Surrogate-model predictions

Formula & Theory & Remark & Work of separation W$_{sep}$ [J m-2] \\
\hline
hexagonal Nb$_3$S$_4$ (10-10) on top of trigonal Ta$_2$N (0001) & ML-r2SCAN+rVV10 & - & 2.8 \\
Cmcm ZrGe2(001) on Fm-3m RbF(100) & ML-r2SCAN+rVV10 & this method failed a lab check: work of separation & 0.8 \\
cubic Th (110) on top of orthorhombic GeF$_2$ (101) & ML-r2SCAN+rVV10 & this method failed a lab check: work of separation & 3.2 \\
cubic Mo (100) on top of trigonal Te (10-10) & ML-r2SCAN+rVV10 & this method failed a lab check: work of separation & 3.3 \\
hexagonal Hf$_5$Si$_3$ (10-10) on top of TiSi$_2$ (010) [Cmcm] & ML-r2SCAN+rVV10 & - & 4.2 \\
cubic Pt (111) on top of cubic Rb$_2$Te (111) & ML-r2SCAN+rVV10 & this method failed a lab check: work of separation & 1 \\
cubic Ti$_3$AlC (100) on top of cubic PdCu$_3$ (100) & ML-r2SCAN+rVV10 & - & 3.5 \\
orthorhombic BaPdS$_2$ (110) on top of tetragonal HfO$_2$ (101) & ML-r2SCAN+rVV10 & - & 0.6 \\
CuAu(101) on MoN(10−10) (δ-MoN structure) & ML-r2SCAN+rVV10 & this method has passed no lab check, and failed one on pairs that react & 2.2 \\
P63/mmc BaNiO3(10-10) on P21/c NdSe2(100) & ML-r2SCAN+rVV10 & - & 0.6 \\
hexagonal Zr$_2$InN (0001) on top of orthorhombic Ga (100) & ML-r2SCAN+rVV10 & - & 3.6 \\
trigonal Ta$_2$C (0001) on top of cubic YNi$_2$ (100) & ML-r2SCAN+rVV10 & - & 4.1 \\
cubic NdPt$_2$ (111) on top of monoclinic Pt$_6$Si$_5$ (001) & ML-r2SCAN+rVV10 & - & 3.4 \\
hexagonal Ni$_3$N (0001) on top of trigonal TiS$_2$ (0001) & ML-r2SCAN+rVV10 & this method failed a lab check: work of separation & 2.1 \\
cubic HfC (100) on top of trigonal Nd$_2$O$_3$ (0001) & ML-r2SCAN+rVV10 & this method failed a lab check: work of separation & 1.4 \\
cubic Fe$_3$Al (100) on top of cubic Li (111) & ML-r2SCAN+rVV10 & - & 1.9 \\
Im-3m Nb(100) on Fm-3m MgSe(100) & ML-r2SCAN+rVV10 & this method failed a lab check: work of separation & 1.7 \\
cubic TiIr$_3$ (100) on top of cubic C (100) & ML-r2SCAN+rVV10 & this method failed a lab check: work of separation & 6.1 \\
Pd (001) on top of Zr-terminated CaZrO$_3$ (010) & ML-r2SCAN+rVV10 & this method failed a lab check: a work of adhesion's change between two substrates & 1.6 \\
cubic Nb (110) on top of orthorhombic ZrSi (001) & ML-r2SCAN+rVV10 & - & 3.5 \\
cubic YZn (110) on top of hexagonal Zn (0001) & ML-r2SCAN+rVV10 & - & 2.1 \\
trigonal CaCd$_2$Sb$_2$ (0001) on top of trigonal Pr$_2$O$_3$ (0001) & ML-r2SCAN+rVV10 & - & 0.9 \\
orthorhombic NiB (010) on top of cubic LuRh$_2$ (100) & ML-r2SCAN+rVV10 & - & 3.3 \\
Fd-3m Si(100) on P4/nmm CaHCl(001) & ML-r2SCAN+rVV10 & - & 0.4 \\